Surrogate-model predictions

crystal & space group & case & functional & remark & result \\
\hline
β-Si3N4 & P63/m & Na on Si's site next to Se on N's site & ML-estimated HSE06 & - & binding energy (positive if they attract) (Fermi level at the valence band's top) 1.3 eV \\
2H-Se2W & - & As–B defect pair (As_Se–B_W) & surrogate HSE06 & - & binding energy (positive if they attract) (As_Se(0) + B_W(0) → As_Se–B_W(0)) 0.61 eV \\
Al2O3 & R-3c & Mn migration by the interstitial mechanism, corundum, charge 0 & ML-estimated HSE06 & - & migration barrier 2.31 eV \\
zincite (OZn) & - & Ge–Ni defect pair (Ge_Zn–Ni_Zn) & estimated HSE06 & shallow levels aren't counted & transition level above valence band (+2/+1) 2.22 eV \\
β-Ga2O3 & - & vanadium hopping between interstitial positions, charge state +5 & ML-estimated r²SCAN & - & migration barrier 1.1 eV \\
α-quartz O2Si & - & C–Na defect pair (C_i–Na_i) & estimated HSE06 & - & binding energy (positive if they attract) (C_i(-1) + Na_i(+1) → C_i–Na_i(0)) 1.98 eV \\
3C-CSi & F-43m, No. 216 & B–Pd defect pair (B_C–Pd_C) & ML-predicted HSE06 & - & binding energy (positive if they attract) (Fermi level at the valence band's top) 0.92 eV \\
diamond cubic Si & - & O–Sb defect pair (O_Si–Sb_Si) & surrogate HSE06 & - & binding energy (positive if they attract) (between neutral defects) 1.58 eV \\
sinoite (N2OSi2) & - & Ga–vacancy defect pair (Ga_Si–V_O) & ML-estimated HSE06 & - & binding energy (positive if they attract) (Fermi level at the valence band's top) 1.64 eV \\
HfSiO4 & I41/amd & Sr on Si's site next to a vacancy of Si & estimated HSE06 & shallow levels aren't counted & transition level above valence band (-3/-5) 3.82 eV \\
cuprite Cu2O & - & Sb hopping between interstitial positions, charge state +5 & estimated r²SCAN & - & migration barrier 1.6 eV \\
hexagonal La2O3 & P-3m1 & As on O's site next to interstitial Be & surrogate HSE06 & - & binding energy (positive if they attract) (As_O(-1) + Be_i(0) → As_O–Be_i(-1)) 0.49 eV \\
C & Fd-3m, No. 227 & N–Ni defect pair (N_C–Ni_i) & ML-estimated HSE06 & - & binding energy (positive if they attract) (between neutral defects) 2.05 eV \\
monoclinic ZrO2 & P21/c & F on O's site next to Ga on O's site & ML-predicted HSE06 & shallow levels aren't counted & transition level above valence band (-1/-2) 5.14 eV \\
ZrSiO4 & I41/amd & Be on Si's site next to interstitial Be & surrogate HSE06 & - & binding energy (positive if they attract) (Be_Si(-2) + Be_i(0) → Be_Si–Be_i(-2)) 0.53 eV \\
rock-salt MgO & - & Ca–Zr defect pair (Ca_Mg–Zr_Mg) & estimated HSE06 & shallow levels aren't counted & transition level above valence band (+2/+1) 4.68 eV \\
Ge-I & - & Te–H defect pair (Te_Ge–H_i) & estimated HSE06 & - & binding energy (positive if they attract) (Fermi level at the valence band's top) 0.41 eV \\
α-quartz GeO2 & - & Mo hopping between interstitial positions, charge state +2 & ML-predicted r²SCAN & - & migration barrier 1.12 eV \\
monoclinic HfO2 & P21/c, No. 14 & K–Mo defect pair (K_Hf–Mo_Hf) & ML-HSE06 & - & binding energy (positive if they attract) (K_Hf(-3) + Mo_Hf(+2) → K_Hf–Mo_Hf(-1)) 1.84 eV \\
ordered Hf0.5Zr0.5O2 & Pc, No. 7 & C–Mn defect pair (C_O–Mn_i), an ordered alloy & ML-HSE06 & shallow levels aren't counted & transition level above valence band (-1/-2) 4.62 eV \\
hexagonal BN & - & P–W defect pair (P_B–W_B) & ML-estimated HSE06 & - & binding energy (positive if they attract) (P_B(+2) + W_B(+1) → P_B–W_B(+3)) -1.41 eV \\
SnO2 & P42/mnm & Mo migration by the interstitial mechanism, rutile, charge +2 & ML-predicted r²SCAN & - & migration barrier 1.12 eV \\
cubic AsGa & - & C–F defect pair (C_As–F_As) & estimated HSE06 & shallow levels aren't counted & transition level above valence band (+1/0) 0.96 eV \\
BAs & F-43m & Ge migration by the interstitial mechanism, zinc-blende, charge -2 & ML-estimated r²SCAN & - & migration barrier 1.68 eV \\
InP & F-43m & Ni migration by the interstitial mechanism, zinc-blende, charge +2 & ML-predicted HSE06 & - & migration barrier 0.89 eV \\
ZnSe & F-43m & Ti migration by the interstitial mechanism, zinc-blende, charge +3 & ML-r²SCAN & - & migration barrier 1.41 eV \\
zinc-blende GaSb & F-43m & Hf on Ga's site next to Te on Sb's site & estimated HSE06 & - & binding energy (positive if they attract) (between neutral defects) 0.19 eV \\
In2O3 & Ia-3 & Ga migration by the interstitial mechanism, bixbyite, charge +1 & surrogate r²SCAN & - & migration barrier 1.14 eV \\
rhombohedral LiO3Ta & - & O-vacancy-assisted migration of O-site S, charge state 0 & surrogate r²SCAN & - & migration barrier 3.38 eV \\
wurtzite AlN & P63mc & Mn on Al's site next to Re on Al's site & estimated HSE06 & shallow levels aren't counted & transition level above valence band (+1/0) 2.43 eV \\
2H-MoS2 & - & C–Mn defect pair (C_Mo–Mn_Mo) & ML-predicted HSE06 & - & binding energy (positive if they attract) (C_Mo(-1) + Mn_Mo(0) → C_Mo–Mn_Mo(-1)) 0.54 eV \\
zinc-blende AlAs & - & Mo hopping between interstitial positions, charge state 0 & surrogate r²SCAN & - & migration barrier 1.52 eV \\